Mg5Ta2In3Cu6Ni4 (space group P3m1); ML-DFT-r2SCAN; permittivity at 633 nm (ε1) -0.8
Mo1 Zn3 (space group Pm-3m, no. 221); ML-DFT-r2SCAN; permittivity at 633 nm (ε1) 10.6
N1 Sn1 Zr3 (space group Cmcm, no. 63); ML-DFT-r2SCAN; permittivity at 633 nm (ε1) 1.9
Au9 Ca4 Mg3 Sc12 Sr5 (space group Immm, no. 71); ML-DFT-r2SCAN; permittivity at 633 nm (ε1) -5.4
Cu1 Ta1 Zn2 (space group P4/mmm, no. 123); ML-DFT-r2SCAN; permittivity at 633 nm (ε1) -2.7
B4 Ba1 Rh1 (space group Cmmm, no. 65); ML-DFT-r2SCAN; permittivity at 633 nm (ε1) 7.4
Au2 Ga11 La13 Pd2 (space group I-43m, no. 217); ML-DFT-r2SCAN; permittivity at 633 nm (ε1) -3.2
C1 Fe9 Ge3 Pd2 (space group P312, no. 149); ML-DFT-r2SCAN; permittivity at 633 nm (ε1) -1.6